Calculated results with some random noise added

{"compound": "TaC", "space_group": "Fm-3m", "system": "Zr_Ta with a neighbouring V_Ta, rock-salt", "method": "approximate r2SCAN", "migration barrier (in all three dimensions) [eV]": 5.88}
{"compound": "TiO2", "system": "Y_Ti–V_Ti complex, q = -5, anatase", "method": "approximate r2SCAN", "remark": "The guest and the vacancy have formal charges of one sign, so they may repel, and be kept together only by the definition", "migration barrier (along [0 1 0]) [eV]": 2.07}
{"compound": "In0.5Ga0.5As, with In and Ga in alternate (001) planes (the real alloy is mostly random)", "system": "diffusing Si interstitials carrying total charge +2", "method": "approximate HSE06", "activation energy for migration (within the (0 0 1) plane) [eV]": 0.8}
{"compound": "SiC", "space_group": "F-43m", "system": "Hf atom at an interstitial site, q = +4, 3C", "method": "approximate r2SCAN", "migration barrier (in all three dimensions) [eV]": 2.75}
{"compound": "zinc-blende CdTe", "system": "In_i [+3]", "method": "approximate r2SCAN", "remark": "In r2SCAN a form with the displaced host atom further from the guest, or the host further rearranged, lies up to 0.6 eV below the lowest compact form", "long-range migration barrier (in all three dimensions) [eV]": 1.23}
{"compound": "Y2O3", "space_group": "Ia-3", "system": "migration of interstitial manganese, bixbyite, charge +2, unpaired electrons: 5", "method": "approximate r2SCAN", "activation energy for migration (in all three dimensions) [eV]": 0.84}
{"compound": "Al2O3", "space_group": "C2/m", "system": "migration of interstitial Ta, θ-phase, charge +2, unpaired electrons: 1", "method": "approximate HSE06", "rate-limiting migration barrier (along [0 0 1]) [eV]": 1.71}
{"compound": "HfZrO4", "space_group": "Pc", "system": "interstitially diffusing F [-1], ordered ferroelectric", "method": "approximate r2SCAN", "rate-limiting migration barrier (along [0 0 1]) [eV]": 0.87}
{"compound": "In2O3", "space_group": "Ia-3", "system": "interstitial chromium diffusion, bixbyite, charge +3, unpaired electrons: 3", "method": "approximate HSE06", "remark": "r2SCAN's barrier changed by -0.30 eV from the smaller supercell to the larger, so it may not be converged in the cell's size", "migration barrier (in all three dimensions) [eV]": 1.88}
{"compound": "HfO2", "space_group": "P21/c", "system": "0 state of Pd in interstitial configuration, monoclinic", "method": "approximate r2SCAN", "activation energy for migration (within the (1 0 0) plane) [eV]": 2.4}
{"compound": "ZnO", "space_group": "P63mc", "system": "vanadium migration by the interstitial mechanism, wurtzite, charge +3, unpaired electrons: 2", "method": "approximate r²SCAN", "remark": "In r2SCAN a form with the displaced host atom further from the guest, or the host further rearranged, lies up to 0.3 eV below the lowest compact form", "migration barrier (in all three dimensions) [eV]": 0.78}
{"compound": "MgO", "space_group": "Fm-3m", "system": "Ge atom at an interstitial site, q = 0, rock-salt", "method": "approximate HSE06", "migration barrier (within the (1 1 1) plane) [eV]": 0}
{"compound": "AlN", "system": "Ge interstitial in the 0 charge state, wurtzite", "method": "approximate r2SCAN", "rate-limiting migration barrier (within the (0 0 1) plane) [eV]": 1.32}
{"compound": "Sc2O3", "space_group": "Ia-3", "system": "interstitial Ta diffusion, bixbyite, charge +2, unpaired electrons: 3", "method": "approximate r2SCAN", "remark": "If the spin changes on the way, to 1 unpaired electrons, the barrier in r2SCAN could be as low as 2.02 eV; If the spin changes on the way, to 1 unpaired electrons, the barrier in HSE06 could be as low as 2.12 eV", "migration barrier (in all three dimensions) [eV]": 1.91}
{"compound": "wurtzite GaN", "system": "+3 state of mobile interstitial As", "method": "approximate r2SCAN", "migration barrier (within the (0 0 1) plane) [eV]": 0.9}
{"compound": "GeO2", "space_group": "P42/mnm", "system": "vacancy-mediated C diffusion, rutile, on O's site, paired with a vacancy of O, charge 0, unpaired electrons: 2", "method": "approximate HSE06", "remark": "In HSE06 the form with 0 unpaired electrons is 0.08 eV lower, and its own barrier is 2.84 eV", "migration barrier (in all three dimensions) [eV]": 3.33}
{"compound": "hcp Co", "system": "Re_Co–V_Co complex", "method": "approximate r2SCAN", "migration barrier (in all three dimensions) [eV]": 0.21}